compound  space group  system  method  remark  result
YCuTeS  P2<sub>1</sub>/c  H<sub>i</sub> defect  ML-r2SCAN with HSE06 band edges  further charges may be stable  (-/0) charge transition level above the VBM 0.48 eV
Y<sub>7</sub>NBr<sub>12</sub>  R-3  neutral V<sub>N</sub> defect, N-rich conditions  ML-r2SCAN  -  formation enthalpy 4.09 eV
Ba2YCu3O7  Pmmm  (001) surface  ML-r2SCAN  -  γ<sub>surf</sub> 0.83 J/m^2
ThO<sub>2</sub>  Cmcm  (001) face  ML-r2SCAN  -  valence band maximum below the vacuum level 5.55 eV
ScNi<sub>2</sub>Ga/β-Ga<sub>2</sub>O<sub>3</sub> (-201) metal-semiconductor junction  -  -  ML-r2SCAN  -  specific interface energy γ<sub>i</sub> -1.67 J/m^2
Ta<sub>2</sub>O<sub>5</sub>  P1  O<sub>i</sub> defect  ML-r2SCAN with HSE06 band edges  further charges may be stable  (0/+) charge transition level above the VBM 1.34 eV
Ca<sub>2</sub>AlNbO<sub>6</sub>  P2<sub>1</sub>/c  (10-3) face  ML-r2SCAN  -  valence band maximum below the vacuum level 6.40 eV
Mn<sub>6</sub>FeSr<sub>2</sub>  Ama2  -  ML-r2SCAN  -  bulk modulus B 42.2 GPa
K<sub>4</sub>Rb<sub>2</sub>In<sub>6</sub>Bi<sub>2</sub>O<sub>15</sub>  Cm  -  ML-r2SCAN  -  shear modulus 38.3 GPa
WIn<sub>2</sub>  C2/m  (20-1) face  ML-PBEsol  -  γ<sub>surf</sub> 0.79 J/m^2
FeRhGa<sub>6</sub>  P6<sub>3</sub>/mcm  -  ML-HSE06  -  predicted energy gap 0.00 eV
K<sub>7</sub>SrNpTaO<sub>10</sub>  P4<sub>2</sub>/mmc  -  ML-r2SCAN+U+rVV10  -  E<sub>f</sub> -2.48 eV per atom
Hf<sub>2</sub>CN  R-3m  (10-14) face  ML-RPBE  -  E<sub>ads</sub> of CO (RPBE) -0.61 eV
Cu2MnSiTe2Se2  C2  (100) surface, from the bulk band edges  ML-r2SCAN+rVV10  -  valence band maximum below the vacuum level 4.77 eV
CeRhCd  Cmcm  -  ML-r2SCAN  -  E<sub>f</sub> -0.63 eV per atom
Ba<sub>4</sub>MgSi<sub>2</sub>N<sub>6</sub>  Fddd  C<sub>N</sub> defect  ML-DD-RSH-CAM  further charges may be stable  (0/+) charge transition level above the VBM 0.45 eV
ZnSSe (Se fraction 0.5625)/AlGaP (Al fraction 0.375) heterojunction, coherently strained to (001)-oriented GaP  -  -  ML-HSE06+SOC  this method failed a lab check  valence-band edge of the first layer above that of the second layer -0.35 eV
CaMg<sub>4</sub>SnP<sub>6</sub>  R-3  -  ML-r2SCAN  -  bulk modulus B 62 GPa
Fe<sub>2</sub>PdPt<sub>9</sub>  P4/mmm  neutral V<sub>Pt</sub> defect, Pt-rich conditions  ML-r2SCAN  -  formation enthalpy 1.12 eV
cubic SrS (100)/tetragonal BiOI (001) stack  -  -  ML-r2SCAN+rVV10 with HSE06 band edges  -  valence-band edge of the film above that of the substrate 1.63 eV
Sr<sub>2</sub>Au<sub>3</sub>AlP<sub>4</sub>  P-4m2  -  ML-r2SCAN  -  predicted energy gap 0.00 eV
Pd<sub>2</sub>AlZn  P-6m2  -  ML-PBEsol  -  shear modulus 44.1 GPa
GeSiAs  Cmc2<sub>1</sub>  (100) face  ML-r2SCAN+rVV10  -  valence band maximum below the vacuum level 5.20 eV
La<sub>3</sub>Ge<sub>4</sub>Al<sub>4</sub>  Immm  -  ML-r2SCAN  -  intraband plasma frequency 3.72 eV